Estimates from a network trained on simulations for real and hypothetical materials:

When tetragonal YMgMn5P2 (P4/mmm) is calculated with ML-r2SCAN, the elastic constant (C44) is 64.4 GPa.